Neural-network predictions for materials that may not exist (not first-principles results):

Within ML-r2SCAN+rVV10, C<sub>5</sub>I<sub>5</sub>Cl<sub>9</sub>F<sub>6</sub> (P2<sub>1</sub>/c, No. 14) is found to have an average electron effective mass of 7.6 mₑ.
Within ML-r²SCAN, a neutral Bi monovacancy (V<sub>Bi</sub>) in Mn<sub>6</sub>BiO<sub>8</sub> (Fm-3m, No. 225) (at the Bi-rich extreme) is found to have an E<sub>f</sub> of 1.30 eV.
melt-quenched amorphous Zr–Ta–O (23.3 at.% Zr, 8.6 at.% Ta and 68.1 at.% O) was studied in ML-r²SCAN (remark: a learned potential made the glass), where its static dielectric constant ε<sub>0</sub> equals 22.8.
La<sub>8</sub>AgZn<sub>2</sub> (C2/m, No. 12) was studied in ML-r²SCAN, where its estimated electronic band gap equals 0.00 eV.
rock-salt TbTe(100) on top of rosiaite-type PbSb<sub>2</sub>O<sub>6</sub>(11-20) was studied in ML-r2SCAN+rVV10 with HSE06 band edges (remark: this method failed a lab check; 4f levels left out), where its φ<sub>Bn</sub> equals 0.42 eV.
amorphous Al<sub>0.6</sub>Sc<sub>0.4</sub>O<sub>1.5</sub> in contact with Si was studied in ML-r2SCAN with hybrid band edges (remark: a learned potential made the glass; this method failed a lab check), where its electron tunneling barrier equals 1.69 eV.
Within ML-r²SCAN, an amorphous SiO<sub>2</sub>–HfO<sub>2</sub> dielectric stack incorporating a layer of La–Sr–O with cation fractions of 75% La and 25% Sr (remark: a learned potential made the glass; this method failed a lab check; the HfO2 is largely crystalline) is found to have a V<sub>th</sub> shift of -0.815 V.
Na5In5Te9 (I4/mcm) was studied in ML-HSE06, on the structure from r2SCAN+rVV10, where its HSE06 electronic dielectric constant equals 7.76.
trigonal CaZn<sub>2</sub>As<sub>2</sub>(10-11) deposited on monoclinic HfZrO<sub>4</sub>(001) [ferroelectric hafnia (100)] was studied in ML-r2SCAN+rVV10 (remark: this method failed a lab check), where its work of separation W<sub>sep</sub> equals 0.76 J/m².
Within ML-r²SCAN, an amorphous SiO<sub>2</sub>–HfO<sub>2</sub> dielectric stack incorporating a layer of Ba–Ho–O with cation fractions of 75% Ba and 25% Ho (remark: a learned potential made the glass; this method failed a lab check; the HfO2 is largely crystalline) is found to have a V<sub>th</sub> shift of -1.149 V.
ScBr<sub>3</sub> (P-1, No. 2) was studied in ML-r2SCAN+U+rVV10, where its incompressibility equals 16.3 GPa.
Y<sub>2</sub>Cu<sub>3</sub>SbSe<sub>6</sub> (C2/m, No. 12) was studied in ML-HSE06, where its estimated electronic band gap equals 1.49 eV.